Machine-learning estimates, not calculations

Q: What does ML-predicted r²SCAN+rVV10 give for Fm-3m La(110) on Fm-3m Au(111)?
A: The W_sep is 3.36 J/m^2.

Q: What does ML-predicted r²SCAN+rVV10 give for ZrB12(110) deposited on LaZn(110)?
A: The W_sep is 3.53 J/m^2.

Task: estimate the ML-predicted r²SCAN+rVV10 result for a film of Ce(111) on SnO(001) (remark: this method failed a lab check: a work of adhesion's change between two substrates).
Answer: W_sep 0.9 J/m^2

Q: What does ML-predicted r²SCAN+rVV10 give for Ga(001) deposited on DyCl3(010) (remark: this method failed a lab check: work of separation)?
A: The W_sep is 0.3 J/m^2.

Q: What does ML-predicted r²SCAN+rVV10 give for Fe4N(110) deposited on Sc2S3(001) (remark: this method failed a lab check: work of separation)?
A: The W_sep is 1.9 J/m^2.

Q: What does ML-predicted r²SCAN+rVV10 give for Pd13Te3(100) deposited on CoAl(100)?
A: The W_sep is 4.27 J/m^2.

Task: estimate the ML-predicted r²SCAN+rVV10 result for PdHg(101) deposited on Ni3Se2(10-11).
Answer: W_sep 1.23 J/m^2

Task: estimate the ML-predicted r²SCAN+rVV10 result for PrH2(110) deposited on AuZn(100).
Answer: W_sep 1.95 J/m^2

Q: What does ML-predicted r²SCAN+rVV10 give for TiSb2(101) deposited on Si(111) (remark: this method failed a lab check: work of separation)?
A: The W_sep is 1.98 J/m^2.

Task: estimate the ML-predicted r²SCAN+rVV10 result for a film of Sr(111) on rutile-type GeO2(110) (remark: this method failed a lab check: a work of adhesion's change between two substrates).
Answer: W_sep 2.36 J/m^2

Q: What does ML-predicted r²SCAN+rVV10 give for Pnnm CuSe2(010) on Pm-3n W(110)?
A: The W_sep is 3.72 J/m^2.

Task: estimate the ML-predicted r²SCAN+rVV10 result for Ccce AuSn4(001) on Pm-3m NbO(110).
Answer: W_sep 1.65 J/m^2

Task: estimate the ML-predicted r²SCAN+rVV10 result for F-43m InP(110) on Fddd Sc2S3(001).
Answer: W_sep 0.66 J/m^2

Q: What does ML-predicted r²SCAN+rVV10 give for a film of NiAl(110) on LaInO3(010) (remark: this method failed a lab check: a work of adhesion's change between two substrates)?
A: The W_sep is 2.4 J/m^2.

Q: What does ML-predicted r²SCAN+rVV10 give for NdCd(110) deposited on rhombohedral Al2O3(01-12) (remark: this method failed a lab check: work of separation)?
A: The W_sep is 1.42 J/m^2.

Task: estimate the ML-predicted r²SCAN+rVV10 result for CaMg2Sb2(0001) deposited on K2Pt(111).
Answer: W_sep 0.64 J/m^2

Task: estimate the ML-predicted r²SCAN+rVV10 result for CuMnAs(001) deposited on Ta2B(001).
Answer: W_sep 4.42 J/m^2

Task: estimate the ML-predicted r²SCAN+rVV10 result for RbI(100) deposited on CaCd2P2(0001).
Answer: W_sep 0.34 J/m^2

Q: What does ML-predicted r²SCAN+rVV10 give for Ba2TiO4(001) deposited on Bi2O2S(110)?
A: The W_sep is 0.87 J/m^2.

Task: estimate the ML-predicted r²SCAN+rVV10 result for Lu2Si2O7(010) deposited on AgInS2(110).
Answer: W_sep 0.95 J/m^2

Task: estimate the ML-predicted r²SCAN+rVV10 result for Pnma Ni2Ge(100) on Pm-3m TmMg(110).
Answer: W_sep 3.28 J/m^2

Task: estimate the ML-predicted r²SCAN+rVV10 result for CoGe2(110) deposited on BaZnO2(01-12) (remark: this method failed a lab check: work of separation).
Answer: W_sep 1.51 J/m^2

Q: What does ML-predicted r²SCAN+rVV10 give for hexagonal NbN(10-10) deposited on Ca4Sb2O(001) (remark: this method failed a lab check: work of separation)?
A: The W_sep is 0.97 J/m^2.

Task: estimate the ML-predicted r²SCAN+rVV10 result for a film of Tl(0001) on KBr(110) (remark: this method failed a lab check: a work of adhesion's change between two substrates).
Answer: W_sep 0.3 J/m^2

Q: What does ML-predicted r²SCAN+rVV10 give for YSi(010) deposited on ScRh3(110)?
A: The W_sep is 4.16 J/m^2.

Task: estimate the ML-predicted r²SCAN+rVV10 result for BaO(100) deposited on Na3OCl(100).
Answer: W_sep 0.68 J/m^2

Task: estimate the ML-predicted r²SCAN+rVV10 result for a film of TiAl(101) on B-terminated AlB2(0001) (remark: this method has passed no lab check, and failed one on pairs that react).
Answer: W_sep 4.25 J/m^2

Q: What does ML-predicted r²SCAN+rVV10 give for VIr3(111) deposited on Re(10-10)?
A: The W_sep is 6.22 J/m^2.

Q: What does ML-predicted r²SCAN+rVV10 give for ZrPtGe(100) deposited on Cu3VSe4(100) (remark: this method failed a lab check: work of separation)?
A: The W_sep is 2.56 J/m^2.

Task: estimate the ML-predicted r²SCAN+rVV10 result for a film of RuAl(110) on Mo5Si3(101) (remark: this method has passed no lab check, and failed one on pairs that react).
Answer: W_sep 4.32 J/m^2

Task: estimate the ML-predicted r²SCAN+rVV10 result for TiSb2(101) deposited on ScVO4(110) (remark: this method failed a lab check: work of separation).
Answer: W_sep 1.02 J/m^2

Task: estimate the ML-predicted r²SCAN+rVV10 result for a film of Ru(0001) on rutile-type TiO2(101) (remark: this method failed a lab check: a work of adhesion's change between two substrates).
Answer: W_sep 1.73 J/m^2